BaAg3Ge5 in Cmcm, (021) surface; ML-r2SCAN; electron work function: 3.79 eV